Machine-learning estimates for possibly hypothetical materials (not first-principles results)

We ran ML-r2SCAN with HSE06's shift on amorphous ZrNbON (38 at.% Zr, 2.9 at.% Nb, 11.2 at.% O and 47.9 at.% N) (remark: a learned potential made the glass; this method failed a lab check) and found that its refractive index n at λ = 633 nm is 2.8.